Machine-learning estimates, not calculations

| Compound | Theory | Work per unit area to separate the interface into two free surfaces [J/m²] |
|---|---|---|
| AgLaOS(001) (P4/nmm) on BiOI(001) (P4/nmm) | surrogate r²SCAN+rVV10 | 0.68 |